Estimates from a network trained on simulations for real and hypothetical materials (not calculations):

ML-r2SCAN with HSE06 band edges run on NbInSr2O6 in P21/c, no. 14, Ti-for-Nb substitution, in the growth that favours it most (remark: further charges may be stable) finished: formation energy with the Fermi level at midgap = -0.54 eV
ML-r2SCAN+rVV10 with HSE06 band edges run on GaCd2AgSe4 in I-42m, no. 121, Cr-for-Cd substitution, in the growth that favours it most (remark: further charges may be stable) finished: formation energy with the Fermi level at midgap = 1.06 eV
ML-r2SCAN with HSE06 band edges run on AlGa3As4 in P-43m, no. 215, Si-for-Ga substitution, in the growth that favours it most (remark: further charges may be stable) finished: formation energy with the Fermi level at midgap = 0.38 eV
an ML model of the study of a defect (r2SCAN+rVV10, against HSE06's band edges) run on AgIn3P2Se2 in P-4m2, interstitial H (remark: further charges may be stable) finished: formation energy of the defect with the Fermi level at mid-gap, under growth conditions that favour it = 1.16 eV
ML-r2SCAN with HSE06 band edges run on Ca3TeO6 (calcium orthotellurate) in Ia-3, no. 206, Na-for-Ca substitution, in the growth that favours it most (remark: further charges may be stable) finished: formation energy with the Fermi level at midgap = 0.53 eV
an ML model of the study of a defect (r2SCAN+rVV10, against HSE06's band edges, with one trapped carrier's self-interaction removed) run on Fe2O3 (iron sesquioxide) in R-3c, no. 167, vacant Fe site (remark: further charges may be stable) finished: formation energy of the defect with the Fermi level at mid-gap, under growth conditions that favour it = 2.89 eV
ML-r2SCAN with HSE06 band edges run on clinobarylite (Be2BaSi2O7), Li-for-Be substitution, in the growth that favours it most (remark: further charges may be stable) finished: formation energy with the Fermi level at midgap = -0.36 eV
ML-r2SCAN with HSE06 band edges run on KNbP2O8 in C2/c, no. 15, vacant Nb site, in the growth that favours it most (remark: further charges may be stable) finished: formation energy with the Fermi level at midgap = 6.08 eV
an ML model of the study of a defect (r2SCAN, against HSE06's band edges) run on Al4Ge2SiBS4 in P3m1, no. 156, S self-interstitial (remark: further charges may be stable) finished: formation energy of the defect with the Fermi level at mid-gap, under growth conditions that favour it = 2.26 eV
an ML model of the study of a defect (r2SCAN, against HSE06's band edges, with one trapped carrier's self-interaction removed) run on HfTiO4 in P2/c, interstitial H (remark: further charges may be stable) finished: formation energy of the defect with the Fermi level at mid-gap, under growth conditions that favour it = 0.33 eV
an ML model of the study of a defect (r2SCAN, against HSE06's band edges) run on BaSiO3 (barium metasilicate) in P212121, no. 19, Be-for-Si substitution (remark: further charges may be stable) finished: formation energy of the defect with the Fermi level at mid-gap, under growth conditions that favour it = 1.50 eV
ML-r2SCAN+rVV10 with HSE06 band edges run on Sb2Se3 (antimony(III) selenide) in Pnma, no. 62, Zn-for-Sb substitution, in the growth that favours it most (remark: further charges may be stable) finished: formation energy with the Fermi level at midgap = 0.48 eV
ML-r2SCAN with HSE06 band edges run on TbSH in P4/nmm, no. 129, vacant S site, in the growth that favours it most (remark: further charges may be stable) finished: formation energy with the Fermi level at midgap = -0.34 eV
ML-r2SCAN+rVV10 with HSE06 band edges run on InSiSe3 in C2/m, Br on Se's site, in the growth that favours it most (remark: further charges may be stable) finished: formation energy with the Fermi level at midgap = 0.38 eV
ML-r2SCAN with HSE06 band edges run on KFeS in Cc, no. 9, Se-for-S substitution, in the growth that favours it most (remark: further charges may be stable) finished: formation energy with the Fermi level at midgap = 0.26 eV
ML-r2SCAN+rVV10 with HSE06 band edges run on MgY2Se4 spinel, F-for-Se substitution, in the growth that favours it most (remark: further charges may be stable) finished: formation energy with the Fermi level at midgap = 0.39 eV
an ML model of the study of a defect (r2SCAN+rVV10, against HSE06's band edges, with one trapped carrier's self-interaction removed) run on Mg4BeTe5 in P4/mbm, no. 127, Sb-for-Te substitution (remark: further charges may be stable) finished: formation energy of the defect with the Fermi level at mid-gap, under growth conditions that favour it = 0.96 eV
ML-r2SCAN+rVV10 with HSE06 band edges run on MoWSe4 in P-3m1, no. 164, vacant Mo site, in the growth that favours it most (remark: further charges may be stable) finished: formation energy with the Fermi level at midgap = 3.45 eV
an ML model of the study of a defect (r2SCAN, against HSE06's band edges) run on ZrGe11N16 in Pm, no. 6, interstitial H (remark: further charges may be stable) finished: formation energy of the defect with the Fermi level at mid-gap, under growth conditions that favour it = 0.38 eV
ML-r2SCAN+rVV10 with HSE06 band edges run on CdAg2SiTeSe3 in Cm, no. 8, interstitial O, in the growth that favours it most (remark: further charges may be stable) finished: formation energy with the Fermi level at midgap = 2.24 eV
ML-r2SCAN+rVV10 with HSE06 band edges run on Al2Zn2Te3Se in C2, no. 5, Sb-for-Te substitution, in the growth that favours it most (remark: further charges may be stable) finished: formation energy with the Fermi level at midgap = 0.47 eV
ML-r2SCAN with HSE06 band edges run on NaSbS2 (sodium antimony disulfide) in C2/c, no. 15, Al-for-Sb substitution, in the growth that favours it most (remark: further charges may be stable) finished: formation energy with the Fermi level at midgap = 0.85 eV
ML-r2SCAN with HSE06 band edges run on SnZrMgO4 in I4/mmm, no. 139, Mn-for-Zr substitution, in the growth that favours it most (remark: further charges may be stable) finished: formation energy with the Fermi level at midgap = 0.52 eV
ML-r2SCAN with HSE06 band edges run on Cu2CdGeS4 (copper cadmium germanium sulfide) in P21212, no. 18, Cd on the Cu site, in the growth that favours it most (remark: further charges may be stable) finished: formation energy with the Fermi level at midgap = 0.50 eV